* WSSe monolayer (S side down)/HfTe2: ML-r2SCAN+rVV10 W_ad (unrelaxed) 0.3 J/m2
* WSi2N4 monolayer/VSe2: ML-r2SCAN+rVV10 W_ad (unrelaxed) 0.3 J/m2
* ZrSe2 monolayer/TiN(110): ML-r2SCAN+rVV10 W_ad (unrelaxed) 1.5 J/m2
* monolayer GaS on Tl(10-10): ML-r2SCAN+rVV10 W_ad (unrelaxed) 0.3 J/m2
* Bi2Se3 monolayer/Cd(10-10): ML-r2SCAN+rVV10 W_ad (unrelaxed) 0.5 J/m2
* Sb2Te3 monolayer/Sb(01-12): ML-r2SCAN+rVV10 W_ad (unrelaxed) 0.4 J/m2
* monolayer MoSe2 on Ti(10-11): ML-r2SCAN+rVV10 W_ad (unrelaxed) 2.5 J/m2
* MoSe2 monolayer/PtTe: ML-r2SCAN+rVV10 W_ad (unrelaxed) 0.3 J/m2
* monolayer GaS on Sc(0001): ML-r2SCAN+rVV10 W_ad (unrelaxed) 6.0 J/m2
* WSSe monolayer (Se side down)/TiN(100): ML-r2SCAN+rVV10 W_ad (unrelaxed) 0.6 J/m2
* monolayer GeS on 1T-TaSe2: ML-r2SCAN+rVV10 W_ad (unrelaxed) 0.3 J/m2
* MoTe2 monolayer/CuZn(110): ML-r2SCAN+rVV10 W_ad (unrelaxed) 0.7 J/m2
* WSi2N4 monolayer/Td-WTe2: ML-r2SCAN+rVV10 W_ad (unrelaxed) 0.3 J/m2
* WSSe monolayer (S side down)/HfN(100): ML-r2SCAN+rVV10 W_ad (unrelaxed) 1.4 J/m2
* TiS3 monolayer/Re(0001): ML-r2SCAN+rVV10 W_ad (unrelaxed) 3.8 J/m2
* monolayer ZrS2 on NiAl(110): ML-r2SCAN+rVV10 W_ad (unrelaxed) 0.9 J/m2
* HfSe2 monolayer/NiTe2: ML-r2SCAN+rVV10 W_ad (unrelaxed) 0.3 J/m2
* BiOBr monolayer/Rh(100): ML-r2SCAN+rVV10 W_ad (unrelaxed) 0.8 J/m2
* monolayer BiOI on NbN(100): ML-r2SCAN+rVV10 W_ad (unrelaxed) 0.7 J/m2
* MoSSe monolayer (S side down)/HfTe2: ML-r2SCAN+rVV10 W_ad (unrelaxed) 0.3 J/m2
* GaS monolayer/Fe(110): ML-r2SCAN+rVV10 W_ad (unrelaxed) 1.1 J/m2
* arsenene monolayer/HfTe2: ML-r2SCAN+rVV10 W_ad (unrelaxed) 0.2 J/m2
* PdS2 monolayer/PtTe: ML-r2SCAN+rVV10 W_ad (unrelaxed) 0.3 J/m2
* ZrS2 monolayer/PtTe: ML-r2SCAN+rVV10 W_ad (unrelaxed) 0.3 J/m2
* WSe2 monolayer/Zr(0001): ML-r2SCAN+rVV10 W_ad (unrelaxed) 1.8 J/m2
* BiOCl monolayer/Ir(100): ML-r2SCAN+rVV10 W_ad (unrelaxed) 0.7 J/m2
* HfS2 monolayer/Ca2N: ML-r2SCAN+rVV10 W_ad (unrelaxed) 2.1 J/m2
* GaSe monolayer/Rh(100): ML-r2SCAN+rVV10 W_ad (unrelaxed) 1.3 J/m2
* GaSe monolayer/NiSi2(111): ML-r2SCAN+rVV10 W_ad (unrelaxed) 0.3 J/m2
* monolayer phosphorene on Ir(100): ML-r2SCAN+rVV10 W_ad (unrelaxed) 4.6 J/m2
* HfS2 monolayer/ZrSiS: ML-r2SCAN+rVV10 W_ad (unrelaxed) 0.3 J/m2
* WSSe monolayer (Se side down)/Ru(0001): ML-r2SCAN+rVV10 W_ad (unrelaxed) 1.3 J/m2